calcium acid pyrophosphate (space group C2/c), N atom occupying an O lattice site (N_O) by ML-r2SCAN with HSE06 band edges (remark: further charges may be stable) => transition level above valence band (+1/0) 0.9 eV
MgCaSe2 (space group I-42d), Se monovacancy (V_Se) by ML-r2SCAN with HSE06 band edges (remark: further charges may be stable) => transition level above valence band (+1/0) 2.2 eV
BiScO4 (space group Cmmm), interstitial Li by ML-DD-RSH-CAM (remark: further charges may be stable) => transition level above valence band (+1/0) 2.7 eV
Li3AlF6 (space group R3), Mg on Li's site by ML-HSE06 (remark: further charges may be stable) => transition level above valence band (+1/0) 8.7 eV
CuZnGaSe3 (space group Cm), Co on Cu's site by ML-HSE06 (remark: further charges may be stable) => transition level above valence band (+1/0) 0.9 eV
vanadium pentoxide (space group Pnma), interstitial O (O_i) by ML-DD-RSH-CAM (remark: further charges may be stable) => transition level above valence band (+1/0) 2.9 eV
BeZnSn2As4 (space group I-4), Co on Zn's site by ML-r2SCAN with HSE06 band edges (remark: further charges may be stable) => transition level above valence band (+1/0) 0.0 eV
BeZn2SnP2Te2 (space group P-4m2), La atom occupying a Be lattice site (La_Be) by ML-r2SCAN+rVV10 with HSE06 band edges (remark: further charges may be stable) => transition level above valence band (+1/0) 1.2 eV